Machine-learning estimates, not calculations

{"formula": "wurtzite GaN", "sg": "P63mc", "case": "F on N's site next to interstitial Ga", "xc": "estimated HSE06", "binding energy (positive if they attract) (F_N(+2) + Ga_i(+3) → F_N–Ga_i(+5)) [eV]": -2.47}
{"formula": "ZnSe (zinc monoselenide)", "case": "Te_Se-Zr_Zn associate", "xc": "surrogate HSE06", "remark": "shallow levels aren't counted", "transition level above valence band (+2/0) [eV]": 1.81}
{"formula": "monoclinic hafnium dioxide", "case": "Sr_Hf-Niᵢ associate", "xc": "surrogate HSE06", "remark": "shallow levels aren't counted", "transition level above valence band (+2/+1) [eV]": 0.58}
{"formula": "AlN (aluminium nitride)", "case": "La_Al-Zr_Al associate", "xc": "ML-HSE06", "binding energy (positive if they attract) (La_Al(0) + Zr_Al(-1) → La_Al–Zr_Al(-1)) [eV]": 0.51}
{"formula": "baddeleyite (zirconium oxide)", "case": "As_Zr-Ti_Zr associate", "xc": "ML-HSE06", "binding energy (positive if they attract) (As_Zr(+1) + Ti_Zr(+1) → As_Zr–Ti_Zr(+2)) [eV]": 0.29}
{"formula": "zinc-blende boron monoarsenide", "case": "diffusion of B-site Sr via B vacancies, net charge -4", "xc": "ML-estimated r2SCAN", "migration barrier [eV]": 3.8}
{"formula": "cuprite dicopper oxide", "case": "Mn interstitial migration, doubly positive", "xc": "ML-predicted r2SCAN", "migration barrier [eV]": 0.44}
{"formula": "ordered Hf₀.₅Zr₀.₅O₂", "sg": "Pc, monoclinic", "case": "Al_Hf-Va_O associate, alloy in an ordered configuration", "xc": "ML-predicted HSE06", "binding energy (positive if they attract) (Al_Hf(-1) + v_O(+1) → Al_Hf–v_O(0)) [eV]": 0.72}
{"formula": "Ge", "sg": "Fd-3m", "case": "C migration by the vacancy mechanism, diamond-cubic, on Ge's site, paired with a vacancy of Ge, charge +1", "xc": "ML-predicted r2SCAN", "migration barrier [eV]": 2.26}
{"formula": "2H-MoS2", "sg": "P63/mmc", "case": "W on Mo's site next to interstitial Ni", "xc": "ML-estimated HSE06", "binding energy (positive if they attract) (W_Mo(0) + Ni_i(+1) → W_Mo–Ni_i(+1)) [eV]": -0.06}
{"formula": "zinc-blende GaAs", "sg": "F-43m", "case": "Ga on As's site next to W on Ga's site", "xc": "surrogate HSE06", "remark": "shallow levels aren't counted", "transition level above valence band (+1/0) [eV]": 0.82}
{"formula": "alpha-tin(II) oxide", "sg": "P4/nmm, tetragonal", "case": "Li_Sn-Va_Sn associate", "xc": "estimated HSE06", "remark": "shallow levels aren't counted", "transition level above valence band (-2/-3) [eV]": 0.36}
{"formula": "4H-SiC", "sg": "P63mc", "case": "B on C's site next to O on Si's site", "xc": "estimated HSE06", "binding energy (positive if they attract) (B_C(-1) + O_Si(+1) → B_C–O_Si(0)) [eV]": 2.23}
{"formula": "alpha-quartz GeO2", "sg": "P3121", "case": "interstitial Be next to interstitial Cr", "xc": "ML-HSE06", "binding energy (positive if they attract) (Be_i(+2) + Cr_i(+2) → Be_i–Cr_i(+4)) [eV]": -1.91}
{"formula": "fluorite-type calcium difluoride", "case": "diffusion of Ca-site Ta via Ca vacancies, net charge 0", "xc": "ML-estimated r2SCAN", "migration barrier [eV]": 2.82}
{"formula": "β-gallia", "case": "Zn_Ga-Cᵢ associate", "xc": "surrogate HSE06", "binding energy (positive if they attract) (Fermi level at the conduction band's bottom) [eV]": 0.32}
{"formula": "AlAs (aluminium arsenide)", "case": "Cl_As-P_Al associate", "xc": "ML-predicted HSE06", "remark": "shallow levels aren't counted", "transition level above valence band (+2/+1) [eV]": 1.28}
{"formula": "tetragonal rutile tin(IV) oxide", "case": "Mg_Sn-Nᵢ associate", "xc": "ML-estimated HSE06", "binding energy (positive if they attract) (Mg_Sn(-2) + N_i(+1) → Mg_Sn–N_i(-1)) [eV]": 1.81}
{"formula": "cubic Y2O3", "sg": "Ia-3", "case": "Ge on Y's site next to K on Y's site", "xc": "ML-HSE06", "remark": "shallow levels aren't counted", "transition level above valence band (-1/-3) [eV]": 4.25}
{"formula": "alpha-quartz SiO2", "sg": "P3221", "case": "Ca on Si's site next to interstitial Cr", "xc": "surrogate HSE06", "binding energy (positive if they attract) (Ca_Si(-2) + Cr_i(0) → Ca_Si–Cr_i(-2)) [eV]": 0.8}
{"formula": "alpha-aluminium oxide", "case": "Be_Al-Fe_Al associate", "xc": "ML-HSE06", "binding energy (positive if they attract) (Be_Al(-1) + Fe_Al(0) → Be_Al–Fe_Al(-1)) [eV]": 0.21}
{"formula": "β-trisilicon tetranitride", "case": "Ti interstitial migration, net charge +4", "xc": "ML-r2SCAN", "migration barrier [eV]": 0.58}
{"formula": "rhombohedral lithium metatantalate", "case": "Ba interstitial migration, doubly positive", "xc": "surrogate r2SCAN", "migration barrier [eV]": 1.99}
{"formula": "fluorite-type cobalt disilicide", "case": "diffusion of Si-site Ni via Si vacancies", "xc": "ML-predicted r2SCAN", "migration barrier [eV]": 1.73}